Surrogate-model predictions

| Formula | Functional | Work of separation [J m⁻²] |
|---|---|---|
| trigonal HfSe₂(0001) with an orthorhombic Rb₂Se₃(110) overlayer | estimated r2SCAN+rVV10 | 0.27 |
| orthorhombic MgGeN₂(010) with a cubic ZnS(100) overlayer | estimated r2SCAN+rVV10 | 1.7 |